Rough figures, taken from calculations and perturbed at random

{"formula": "bixbyite Sc2O3", "sg": "Ia-3, No. 206", "case": "zinc hopping between interstitial positions, neutral", "xc": "approximate hybrid DFT (HSE06)", "migration barrier (in all three dimensions) [eV]": 0.98}
{"formula": "GaSb", "sg": "F-43m", "case": "Zr migration by the interstitial mechanism, zinc-blende, charge +2, unpaired electrons: 2", "xc": "approximate DFT (r2SCAN)", "remark": "If the spin changes on the way, to 0 unpaired electrons, the barrier in r2SCAN could be as low as 1.59 eV", "migration barrier (in all three dimensions) [eV]": 1.75}
{"formula": "θ-Al2O3", "sg": "C2/m, No. 12", "case": "diffusion of oxygen-site chlorine via oxygen vacancies, +1 charge state", "xc": "approximate DFT (r2SCAN)", "remark": "At the highest saddle the closed shell isn't the lowest electronic state", "migration barrier (along [0 1 0]) [eV]": 4.57}
{"formula": "ZrO2", "sg": "P21/c", "case": "Co migration by the interstitial mechanism, monoclinic, charge +3, unpaired electrons: 2", "xc": "approximate DFT (r2SCAN)", "remark": "If the spin changes on the way, to 4 unpaired electrons, the barrier in r2SCAN could be as low as 2.93 eV", "migration barrier (within the (1 0 0) plane) [eV]": 3.16}